Values estimated by a neural network (not calculations):

compound, symmetry, system, functional, remark, result
"non-crystalline Ti–La–Nb–O (15 at.% Ti, 14.3 at.% La, 5.6 at.% Nb and 65.2 at.% O)", -, -, ML-r2SCAN+rVV10, a learned potential made the glass, density ρ 5.18 g/cm³
CaPt4Au, F-43m, -, ML-r2SCAN, -, bulk modulus B0 177 GPa
Sm₂Gd₃O₅F₅, P4/nmm, -, ML-r2SCAN, -, hole mass 1.96 m0
"non-crystalline Al–Si–B–O (24.1 at.% Al, 11.7 at.% Si, 1.9 at.% B and 62.3 at.% O)", -, -, ML-r2SCAN+rVV10, a learned potential made the glass, ΔEf -3.08 eV/atom
BaCa₂SbP, P4mm, -, ML-r2SCAN+rVV10, -, heat of formation -1.22 eV/atom
rhombohedral perovskite LaCrO₃, -, (112̄0)-oriented surface, ML-r2SCAN, -, VBM depth below vacuum 5.04 eV
"In₀.₃₁₂₅Ga₀.₆₈₇₅As₀.₃₁₂₅Sb₀.₆₈₇₅/Ga₀.₇₅Al₀.₂₅Sb heterojunction, (001) orientation, at the in-plane lattice constant of AlAs₀.₁₂₅Sb₀.₈₇₅", -, -, ML-HSE06 with spin–orbit coupling, this method failed a lab check, conduction band offset Ec(Al₀.₂₅Ga₀.₇₅Sb) − Ec(In₀.₃₁₂₅Ga₀.₆₈₇₅As₀.₃₁₂₅Sb₀.₆₈₇₅) 0.61 eV
TiVCd₃In₂S₉, P3̄m1, -, ML-HSE06, -, high-frequency dielectric constant 6.83
ZnO (101̄0) with a Hf₂Ga₃ overlayer, -, -, ML-r2SCAN, -, γ_int -1.23 J/m^2
ZnAl₂Se₄, I4̄2m, temperature: 300 K, ML-r2SCAN+rVV10, -, isotopically pure κph 12.1 W/m-K
"film of hexagonal C (0001) on In₄Sn₃O₁₂ (100), lattice match 2", -, -, ML-r2SCAN+rVV10 with HSE06 band edges, this method failed a lab check, Ec − EF at the interface -0.11 eV
Mg₄HfTa₃N₈, R3̄m, (0001)-oriented surface, ML-r2SCAN, -, vacuum work function 3.38 eV
"PbGe₀.₂₅Hf₀.₇₅O₃/BaTiO₃ heterojunction, (001) orientation, at the in-plane lattice constant of Ba₀.₅Pb₀.₅TiO₃", -, -, an ML model of a dielectric-dependent hybrid with spin–orbit coupling, this method failed a lab check, valence band offset Ev(PbHf₀.₇₅Ge₀.₂₅O₃) − Ev(BaTiO₃) 0.51 eV
Cd₄Nb₂O₉, P3̄c1, -, ML-r2SCAN, -, high-frequency dielectric constant 4.74
SmZrFeO₅, Iba2, -, ML-r2SCANh, -, static relative permittivity 20.8
"non-crystalline Al–Si–O–N (21.2 at.% Al, 18.1 at.% Si, 46.1 at.% O and 14.6 at.% N)", -, -, an ML model of a learned potential, -, density ρ 2.76 g/cm³